- HfTa3C2 (space group Pm), C and Hf on each other's sites, charge: 0: ML-r2SCAN meta-GGA close anti-site pair energy 11.8 eV